These calculated values have been blurred a little, so none is exact

The (C_O + C_O) complex in bixbyite In₂O₃ (space group Ia3̄) was studied in approximate HSE06 (remark: C_O–C_O(+8) is lower with its parts further apart; C_O–C_O(+8) may not be converged; C_O–C_O(+6) may not be converged; a level of C_O–C_O may be missing), where its transition level above valence band (+8/+6) equals 0.15 eV.

Within approximate HSE06, the (Nb_Sn + V_Sn) complex in cassiterite (SnO₂) (remark: Nb_Sn–v_Sn(+1) can rearrange into a lower defect; the host may rearrange around Nb_Sn–v_Sn(+1); the host may rearrange around Nb_Sn–v_Sn(0); Nb_Sn–v_Sn can rearrange into a lower defect) is found to have a transition level above valence band (+1/0) of 1.31 eV.